Q: What does ML-r²SCAN with HSE06 band edges give for the InAlP$_{2}$(001)–IrSn$_{2}$ interface (remark: this method failed a lab check)?
A: The barrier height Φ$_{Bn}$ is 1.2 eV.

Q: What does an ML model of the study of adsorption in HSE06+D4 (starting from r²SCAN's structures) give for the monoclinic Tb$_{4}$Fe$_{3}$B$_{6}$ (10-1) surface in C2/m?
A: The E$_{ads}$ of CO (HSE06+D4) is -2.8 eV.